A fitted model's guesses for possibly hypothetical materials (not first-principles results).

Crystal  Method  Remark  Mass density (ρ) [g/cm^3]
amorphous Ti61Ga39 oxide  ML-r2SCAN+rVV10  a learned potential made the glass  4.34